Estimates from a network trained on simulations for possibly hypothetical materials:

Calculations on Zr9Th4Hf3C5N2 in Cm with ML-r2SCAN yield a modulus of elasticity in shear of 69 GPa. Calculations on ScGeS in P4/nmm with ML-r2SCAN yield a resistivity ρ at 300 K of 22.6 μΩ-cm. With ML-r2SCAN+U+rVV10, we obtain for MnPbBr4 in P2/m a formation energy of -1.11 eV per atom. With ML-r2SCAN, we obtain for ErGeAl in P6_3/mmc a formation energy of -0.65 eV per atom. With ML-r2SCAN with HSE06 band edges, we obtain for a nitrogen-for-oxygen substitution in Y2SrO4 in Fd-3m (remark: further charges may be stable) a trap level Et − Ev (-/0) of 2.32 eV. With an ML model of the study of a defect (r2SCAN, against HSE06's band edges), we obtain for a chlorine interstitial in Ta2SrO6 in Pnma (remark: further charges may be stable) an E_form (mid-gap Fermi level, growth conditions favoring the defect) of 4.18 eV. With ML-r2SCAN+rVV10, we obtain for the Ti2AlN (0001)/CaZnF4 (112) interface (remark: this method failed a lab check) an interface separation energy of 2.42 J m-2. With ML-r2SCAN with HSE06 band edges, we obtain for the Nb3Au–GaN (000-1) interface (remark: this method failed a lab check) a Schottky barrier height for electrons of 0.91 eV.